Surrogate-model predictions

{"compound": "Ir3Ge7(100) [Im-3m] covered by Ti8C5(01-12) [R-3m]", "method": "ML-estimated r2SCAN+rVV10", "W_sep [J/m²]": 2.91}
{"compound": "CuGaO2(01-12) [R-3m] covered by Ni3P(110) [I-4]", "method": "ML-estimated r2SCAN+rVV10", "remark": "this method failed a lab check: work of separation", "W_sep [J/m²]": 1.21}
{"compound": "PaN(100) [Fm-3m] covered by YPo(100) [Fm-3m]", "method": "ML-estimated r2SCAN+rVV10", "W_sep [J/m²]": 1.11}
{"compound": "KPrS2(0001) [R-3m] covered by Cu2ZnSiS4(010) [Pmn2_1]", "method": "ML-estimated r2SCAN+rVV10", "W_sep [J/m²]": 0.27}
{"compound": "SrMoO4(001) [I4_1/a] covered by CuTe(001) [Pmmn]", "method": "ML-estimated r2SCAN+rVV10", "remark": "this method failed a lab check: work of separation", "W_sep [J/m²]": 0.27}
{"compound": "Pm-3m TiRu(111) on Fd-3m ZnGa2O4(111)", "method": "ML-estimated r2SCAN+rVV10", "remark": "this method failed a lab check: work of separation", "W_sep [J/m²]": 3.54}
{"compound": "CaWO4(112) [I4_1/a] covered by SrAgP(0001) [P6_3/mmc]", "method": "ML-estimated r2SCAN+rVV10", "W_sep [J/m²]": 0.97}
{"compound": "TmIn3(110) [Pm-3m] covered by RuB2(001) [Pmmn]", "method": "ML-estimated r2SCAN+rVV10", "W_sep [J/m²]": 3.31}
{"compound": "CdS(0001)A [P6_3mc] covered by CaZn2P2(0001) [P-3m1]", "method": "ML-estimated r2SCAN+rVV10", "W_sep [J/m²]": 0.85}
{"compound": "P63/mmc MoSe2(0001) on Pnma TlAgTe(001)", "method": "ML-estimated r2SCAN+rVV10", "W_sep [J/m²]": 0.27}
{"compound": "KErTe2(10-14) [R-3m] covered by LaTaO4(001) [P2_1/c]", "method": "ML-estimated r2SCAN+rVV10", "W_sep [J/m²]": 0.73}
{"compound": "Zr3O(0001) [R-3c] covered by PtCoO2(0001) [R-3m]", "method": "ML-estimated r2SCAN+rVV10", "W_sep [J/m²]": 6.95}
{"compound": "Pm-3m Sr3SnO(110) on Pm-3m YbIn(110)", "method": "ML-estimated r2SCAN+rVV10", "W_sep [J/m²]": 1.09}
{"compound": "TaB2(10-12) [P6/mmm] covered by ScB2(10-11) [P6/mmm]", "method": "ML-estimated r2SCAN+rVV10", "W_sep [J/m²]": 3.14}
{"compound": "Cmcm CsCuO(110) on F-43m ZnSe(110)", "method": "ML-estimated r2SCAN+rVV10", "W_sep [J/m²]": 0.27}
{"compound": "IrO2(100) [P4_2/mnm] covered by NiAl(111) [Pm-3m]", "method": "ML-estimated r2SCAN+rVV10", "W_sep [J/m²]": 3.89}
{"compound": "GaSb(100) [F-43m] covered by TiNiSn(110) [F-43m]", "method": "ML-estimated r2SCAN+rVV10", "W_sep [J/m²]": 1.95}
{"compound": "TiS2(0001) [P-3m1] covered by K2Te(111) [Fm-3m]", "method": "ML-estimated r2SCAN+rVV10", "W_sep [J/m²]": 0.37}
{"compound": "P63/mcm Y5Ge3(0001) on R-3m Bi2Te2S(0001)", "method": "ML-estimated r2SCAN+rVV10", "remark": "this method failed a lab check: work of separation", "W_sep [J/m²]": 1.92}
{"compound": "LaAsTe(001) [Pnma] covered by ZrRu(100) [Pm-3m]", "method": "ML-estimated r2SCAN+rVV10", "remark": "this method failed a lab check: work of separation", "W_sep [J/m²]": 2.45}
{"compound": "PbSe(100) [Fm-3m] covered by KZnF3(100) [Pm-3m]", "method": "ML-estimated r2SCAN+rVV10", "W_sep [J/m²]": 0.47}
{"compound": "Ta2N(10-10) [P-31m] covered by NbGe2(10-10) [P6_222]", "method": "ML-estimated r2SCAN+rVV10", "W_sep [J/m²]": 3.74}
{"compound": "La(111) on MoSi2(001) (molybdenum disilicide structure)", "method": "ML-estimated r2SCAN+rVV10", "remark": "this method has passed no lab check, and failed one on pairs that react", "W_sep [J/m²]": 3.33}
{"compound": "Hf5Ge3(0001) [P6_3/mcm] covered by YB4(100) [P4/mbm]", "method": "ML-estimated r2SCAN+rVV10", "W_sep [J/m²]": 3.97}